Surrogate-model predictions

- baddeleyite-type HfO₂, Na-Y pair (Naᵢ–Y_Hf): ML-estimated HSE06 E_bind for (Y_Hf-Naᵢ)²⁻ formed from Y_Hf⁻ + Naᵢ⁻ (> 0 is attractive) 0.02 eV
- baddeleyite (ZrO₂), P-Mg pair (P_O–Mg_Zr): ML-predicted HSE06 (remark: shallow levels aren't counted) (7+/5+) thermodynamic transition level above the valence band edge 0.64 eV
- ZnO, Co-Cl pair (Coᵢ–Cl_O): surrogate HSE06 E_bind for (Cl_O-Coᵢ)³⁺ formed from Cl_O⁺ + Coᵢ²⁺ (> 0 is attractive) -1.2 eV
- C [Fd3̄m], Ptᵢ migration, diamond-cubic, singly positive: ML-predicted HSE06 migration barrier 3.6 eV
- 4H-SiC [P6₃mc], Fe-vacancy pair (Feᵢ–Vac_Si): estimated HSE06 (remark: shallow levels aren't counted) (0/-) thermodynamic transition level above the valence band edge 2.11 eV
- wurtzite BeO, In-Ge pair (In_Be–Ge_Be): surrogate HSE06 (remark: shallow levels aren't counted) (3+/+) thermodynamic transition level above the valence band edge 4.22 eV
- beta-Ga₂O₃, vanadium interstitial next to a substitutional Li impurity at the Ga site: ML-estimated HSE06 (remark: shallow levels aren't counted) (2+/+) thermodynamic transition level above the valence band edge 0.99 eV
- InGaZnO4 [P2/m], Nb on In's site next to Ta on Zn's site, an ordered alloy: ML-estimated HSE06 (remark: shallow levels aren't counted) (4+/3+) thermodynamic transition level above the valence band edge 2.19 eV
- theta-Al₂O₃, Ga-Ca pair (Ga_O–Ca_Al): ML-estimated HSE06 E_bind for neutral defects (> 0 is attractive) 3.65 eV
- GaP, Y-W pair (Y_Ga–W_Ga): ML-estimated HSE06 (remark: shallow levels aren't counted) (0/-) thermodynamic transition level above the valence band edge 1.9 eV
- quartz (SiO₂) [P3₂21], vacancy-Ca pair (Vac_O–Ca_Si): ML-estimated HSE06 E_bind for (Ca_Si-Vac_O)⁻ formed from Ca_Si⁻ + Vac_O⁰ (> 0 is attractive) 3.17 eV
- ZrHfO₄ [Pc], Li-La pair (Li_Zr–La_Hf), an ordered alloy: surrogate HSE06 E_bind for neutral defects (> 0 is attractive) 1.44 eV
- 2H-WS₂, Ta-Hf pair (Ta_W–Hf_W): ML-HSE06 E_bind for n-type limit, EF = Ec (> 0 is attractive) -1.09 eV
- Cu2O [Pn-3m], Te migration by the interstitial mechanism, cuprite, charge +2: estimated r2SCAN migration barrier 0.72 eV
- AlN, Ti-K pair (Ti_Al–K_Al): surrogate HSE06 E_bind for neutral defects (> 0 is attractive) 3.01 eV
- Si, Si-Si pair (Siᵢ–Siᵢ): estimated HSE06 (remark: shallow levels aren't counted) (+/0) thermodynamic transition level above the valence band edge 0.37 eV
- anatase (TiO₂), vacancy-Be pair (Vac_Ti–Be_Ti): ML-HSE06 (remark: shallow levels aren't counted) (0/2-) thermodynamic transition level above the valence band edge 1.45 eV
- alpha-quartz GeO2 [P3121], Ni on Ge's site next to Ni on Ge's site: surrogate HSE06 (remark: shallow levels aren't counted) (+/0) thermodynamic transition level above the valence band edge 0.36 eV
- In₂O₃ [Ia3̄], Cᵢ migration, bixbyite, net charge +4: ML-HSE06 migration barrier 1.76 eV
- CaF2 [Fm-3m], As on Ca's site next to B on Ca's site: estimated HSE06 E_bind for (As_Ca-B_Ca)²⁻ formed from As_Ca⁻ + B_Ca⁻ (> 0 is attractive) 2.51 eV
- SiGe [F4̄3m], Iᵢ migration, ordered zinc-blende, singly negative: estimated r2SCAN migration barrier 1.4 eV